Rough figures, taken from calculations and perturbed at random

approximate HSE06 predicts that a La-for-Hf substitution next to a C-for-O substitution in polar orthorhombic hafnia (space group Pca2_1) has a binding energy of the complex (C_O¹⁻ + La_Hf¹⁻ ⇌ (C_O–La_Hf)²⁻, energy released on pairing) of -0.11 eV.

approximate HSE06 predicts that a Hf-for-Al substitution next to a Ge-for-Al substitution in α-aluminum oxide (space group R-3c) has a binding energy of the complex (Ge_Al¹⁻ + Hf_Al⁰ ⇌ (Ge_Al–Hf_Al)¹⁻, energy released on pairing) of 1.25 eV.